Estimates, from a fitted model

For each compound: ML-estimated band gap [eV]; ML-estimated Debye temperature [kelvin]; ML-estimated formation enthalpy [eV atom⁻¹]
HfS<sub>1.9</sub>Te<sub>0.1</sub> 1.47, 230, -1.73
CsS<sub>2</sub>Sc 3.18, 288, -2.01
Pb0.91Ag0.09Se 0.37, 160, -0.48
Si0.5Ti0.5O2 4.21, 727, -3.20
Ga<sub>0.92</sub>In<sub>0.08</sub>Se 1.99, 209, -0.81
Sc0.19P0.81O2 6.03, 436, -2.60
Be<sub>2</sub>Cu<sub>6</sub>Mn<sub>3</sub>O<sub>14</sub> 1.29, 482, -1.53
Ba<sub>3</sub>F<sub>2</sub>O<sub>5</sub>Tb<sub>2</sub> 4.96, 317, -3.63